Values estimated by a neural network for materials that may not exist:

| Formula | Method | Remark | Electron barrier [eV] |
|---|---|---|---|
| cubic iridium(100)/monoclinic gallium telluride (20-1) interface | ML-r²SCAN+rVV10 with HSE06 band edges | this method failed a lab check | 1.07 |